{"formula": "AgRuS3", "sg": "Pnma", "xc": "ML-DFT (r2SCAN)", "elastic constant C11 [GPa]": 154}